Within ML-r2SCAN+rVV10 shifted to the HSE06 gap, Na2CeSi2SbSe6O4 (P3) is found to have a direct absorption edge (α = 10 μm⁻¹) of 4.07 eV.
SrIr4Sb2 (P42/mnm) was studied in ML-DFT-r2SCAN, where its stiffness coefficient c11 equals 243 GPa.
Ca(ClO3)2 (P21) was studied in ML-DFT-r2SCAN, where its effective d_33 along the optimum direction equals 4.3 pC/N.
Mg2UO2(VO4)2 (C2/m) was studied in ML-r2SCAN shifted to the HSE06 gap, where its ideal solar cell efficiency η (thickness L = 0.5 μm, direct absorption) equals 0.1 %.